Values estimated by a neural network for materials that may not exist (not calculations).

Q: What does ML-r2SCAN+rVV10 give for a-Nb20.6Ge9.3O70.1 (remark: a learned potential made the glass)?
A: The density ρ is 4.0 g cm⁻³.

Task: estimate the ML-r2SCAN+rVV10 result for a-Al15Si12.3Lu6.5Ba4.6O61.5 (remark: a learned potential made the glass).
Answer: density ρ 4.2 g cm⁻³

Task: estimate the ML-r2SCAN result for ZrNiCu amorphous alloy (atomic ratio Zr:Ni:Cu = 70:21:9) (remark: a learned potential made the glass).
Answer: density ρ 7.0 g cm⁻³

Task: estimate the ML-r2SCAN+rVV10 result for a-Zn25.5In11.3Mg10.4O52.8 (remark: a learned potential made the glass).
Answer: density ρ 5.5 g cm⁻³

Q: What does ML-r2SCAN+rVV10 give for a-Hf29.9Sr2Si2O66 (remark: a learned potential made the glass)?
A: The density ρ is 8.7 g cm⁻³.

Q: What does ML-r2SCAN+rVV10 give for amorphous Al57Pb27Si16 oxide (remark: a learned potential made the glass)?
A: The density ρ is 4.7 g cm⁻³.

Task: estimate the ML-r2SCAN+rVV10 result for a-B22.4Si8.2Ti4.9Al1.9O62.6 (remark: a learned potential made the glass).
Answer: density ρ 2.2 g cm⁻³

Q: What does ML-r2SCAN+rVV10 give for amorphous Si31Hf28Al26Y15 oxynitride with 23% N (remark: a learned potential made the glass)?
A: The density ρ is 5.3 g cm⁻³.

Q: What does ML-r2SCAN+rVV10 give for a-Zr29.1Ba6.4O64.5 (remark: a learned potential made the glass)?
A: The density ρ is 5.4 g cm⁻³.

Task: estimate the ML-r2SCAN+rVV10 result for a-Si35.8Zr3.5O24.2N36.4 (remark: a learned potential made the glass).
Answer: density ρ 3.1 g cm⁻³

Q: What does ML-r2SCAN+rVV10 give for a-Bi24.5Ti7.3Ta4.8O63.4 (remark: a learned potential made the glass)?
A: The density ρ is 7.9 g cm⁻³.

Task: estimate the ML-r2SCAN+rVV10 result for a-GeSbTeS (atomic ratio Ge:Sb:Te:S = 28:46:14:12) (remark: a learned potential made the glass).
Answer: density ρ 5.5 g cm⁻³

Task: estimate the ML-r2SCAN+rVV10 result for a-Zn14.1Si14.1Sn9.9O62 (remark: a learned potential made the glass).
Answer: density ρ 4.5 g cm⁻³

Task: estimate the ML-r2SCAN+rVV10 result for a-Sn25.1Ga4.9In3.5Zn1.8O64.7 (remark: a learned potential made the glass).
Answer: density ρ 6.5 g cm⁻³

Task: estimate the ML-r2SCAN+rVV10 result for a-La12.3W9.7Hf8.4Sc1.9O67.5 (remark: a learned potential made the glass).
Answer: density ρ 6.9 g cm⁻³

Task: estimate the ML-r2SCAN+rVV10 result for a-Ta15.9Ti9.2La6.7O68.2 (remark: a learned potential made the glass).
Answer: density ρ 6.6 g cm⁻³

Task: estimate the ML-r2SCAN+rVV10 result for amorphous Sb19In5Te76 (remark: a learned potential made the glass).
Answer: density ρ 5.9 g cm⁻³

Q: What does ML-r2SCAN+rVV10 give for amorphous La6S74Se20 (remark: a learned potential made the glass)?
A: The density ρ is 2.8 g cm⁻³.

Task: estimate the ML-r2SCAN+rVV10 result for a-Zr9.5Nb9.5Hf7.9In5.9O67.3 (remark: a learned potential made the glass).
Answer: density ρ 6.4 g cm⁻³

Q: What does ML-r2SCAN+rVV10 give for non-crystalline 77.3SiO₂-12.9P₂O₅-9.8Ta₂O₅ (mol%) (remark: a learned potential made the glass)?
A: The density ρ is 3.1 g cm⁻³.

Task: estimate the ML-r2SCAN+rVV10 result for a-Si16.9Y14.6Al6.9O53N8.6 (remark: a learned potential made the glass).
Answer: density ρ 3.8 g cm⁻³

Q: What does ML-r2SCAN+rVV10 give for a-SiSbSe (atomic ratio Si:Sb:Se = 30:53:17) (remark: a learned potential made the glass)?
A: The density ρ is 5.0 g cm⁻³.

Q: What does ML-r2SCAN+rVV10 give for a-K17.7Hf13.7Bi12.9O55.7 (remark: a learned potential made the glass)?
A: The density ρ is 6.7 g cm⁻³.

Q: What does ML-r2SCAN+rVV10 give for a-Al25.6Ti12O62.4 (remark: a learned potential made the glass)?
A: The density ρ is 3.5 g cm⁻³.

Task: estimate the ML-r2SCAN+rVV10 result for a-ScSbSe (atomic ratio Sc:Sb:Se = 19:16:65) (remark: a learned potential made the glass).
Answer: density ρ 4.7 g cm⁻³

Task: estimate the ML-r2SCAN result for amorphous W84Al10Mg6 (remark: a learned potential made the glass).
Answer: density ρ 15.9 g cm⁻³

Task: estimate the ML-r2SCAN+rVV10 result for a-Ta13.6Ge9.3W6.1O71 (remark: a learned potential made the glass).
Answer: density ρ 5.9 g cm⁻³

Task: estimate the ML-r2SCAN+rVV10 result for a-Al24Ca21B6.1O14.2N34.7 (remark: a learned potential made the glass).
Answer: density ρ 2.8 g cm⁻³

Task: estimate the ML-r2SCAN+rVV10 result for a-Al32.5Ca5.7Sr5.7O48.3N7.9 (remark: a learned potential made the glass).
Answer: density ρ 3.2 g cm⁻³

Q: What does ML-r2SCAN+rVV10 give for amorphous Zn74In18Si8 oxide (remark: a learned potential made the glass)?
A: The density ρ is 5.6 g cm⁻³.

Q: What does ML-r2SCAN+rVV10 give for a-Si30.3Y7.6O42.2N19.9 (remark: a learned potential made the glass)?
A: The density ρ is 3.2 g cm⁻³.

Q: What does ML-r2SCAN+rVV10 give for a-Te15.6Zn15.6Bi8.8O60 (remark: a learned potential made the glass)?
A: The density ρ is 6.4 g cm⁻³.